Compound, Space group, System, Method, Remark, Result
Gd2CuO4, Cmce, "(112) surface, from the bulk band edges", ML-r2SCAN meta-GGA, -, ionization energy 5.4 eV
amorphous Ta0.9Al0.1O2.06N0.23 deposited on GaN, -, -, ML-r2SCAN with hybrid band edges, a learned potential made the glass; this method failed a lab check, electron barrier 1.1 eV
rhombohedral Ba2SeS, R-3m, -, ML-r2SCAN+rVV10, -, bulk modulus 43 GPa
"InGaSb (50% In)/In0.5625Al0.4375As0.1875Sb0.8125 heterostructure, strained to InP (001)", -, -, ML-HSE06 + SOC, this method failed a lab check, electron barrier from the first layer into the second 0.2 eV
trigonal YRh3In8, P3m1, -, ML-r2SCAN meta-GGA, -, plasma frequency 3.2 eV
monolayer SnS on RuO2(110), -, -, ML-r2SCAN+rVV10 with HSE06 band edges, this method failed a lab check, electron barrier 1.2 eV
Pb(001) on B-ended AlB2(10−14) (aluminium diboride structure), -, -, ML-r2SCAN+rVV10, this method failed a lab check, work of separation 1.1 J/m²
film of Mg(0001) on CuGaO2(01-12), -, -, ML-r2SCAN+rVV10, this method failed a lab check, work of separation 1.1 J/m²
SbHfF6, P-1, at 300 K, ML-r2SCAN+U, -, isotopically pure lattice thermal conductivity 1.1 W/(m K)
trigonal YSeTaO6, P-31c, -, ML-r2SCAN+U, -, mean electron mass 1.2 m_e
film of TiB2(0001) on rhombohedral MoS2(0001), -, -, ML-r2SCAN+rVV10, this method failed a lab check, work of separation 2.6 J/m²
orthorhombic PrC6N9, Cmcm, -, ML-r2SCAN+rVV10, -, bulk modulus 30 GPa